Tb2Ti3Ge4 [Pnma] by ML-r²SCAN (remark: 4f levels left out) → predicted electronic band gap 0.0 eV
amorphous Si39Ti31Mg30 oxynitride with 26% N by an ML model of a learned potential → density ρ 3.2 g cm⁻³
Sr2HoRuO6 [P21/c] by ML-r2SCAN and HSE06 → electronic dielectric constant 4.8
tetragonal Ni<sub>4</sub>RuS<sub>4</sub> (1 0 1) [I-42m, no. 121] by ML-r²SCAN → electron work function 5.0 eV
tetragonal Ba<sub>2</sub>Ti<sub>5</sub>O<sub>9</sub> [P4/mmm, no. 123] by ML-r²SCAN → predicted electronic band gap 0.0 eV
SrTiO<sub>3</sub>/LaSc<sub>0.5</sub>Al<sub>0.5</sub>O<sub>3</sub> heterojunction on NdGaO<sub>3</sub>(001) by an ML model of a dielectric-dependent hybrid+SOC (remark: this method failed a lab check) → electron barrier from SrTiO<sub>3</sub> into LaAl<sub>0.5</sub>Sc<sub>0.5</sub>O<sub>3</sub> 2.6 eV
Ag8Cu8Al15TcS32 [P-4] by ML-r²SCAN → predicted electronic band gap 0.7 eV
Ga<sub>0.6875</sub>Al<sub>0.3125</sub>As/Ge<sub>0.53125</sub>Si<sub>0.46875</sub> heterojunction on In<sub>0.4375</sub>Ga<sub>0.5625</sub>As(001) by ML-HSE06+SOC (remark: this method failed a lab check) → electron barrier from Al<sub>0.3125</sub>Ga<sub>0.6875</sub>As into Si<sub>0.46875</sub>Ge<sub>0.53125</sub> -0.4 eV
AlSb<sub>0.3125</sub>P<sub>0.6875</sub>/MgS heterojunction on ZnSe(001) by ML-HSE06+SOC (remark: this method failed a lab check) → hole barrier from AlP<sub>0.6875</sub>Sb<sub>0.3125</sub> into MgS 2.5 eV
triclinic C<sub>14</sub>H<sub>9</sub>UO<sub>7</sub> [P-1, no. 2] by ML-r2SCAN+rVV10 → effective mass of electrons 26 m_0
Ti3Nb9Ru2Au2 [Amm2] by ML-r²SCAN → formation enthalpy -0.2 eV atom⁻¹
In<sub>0.25</sub>Al<sub>0.125</sub>Ga<sub>0.625</sub>N/Al<sub>0.6875</sub>In<sub>0.3125</sub>N heterojunction on GaN(0001) by ML-HSE06+SOC (remark: this method failed a lab check) → electron barrier from In<sub>0.25</sub>Al<sub>0.125</sub>Ga<sub>0.625</sub>N into In<sub>0.3125</sub>Al<sub>0.6875</sub>N 0.3 eV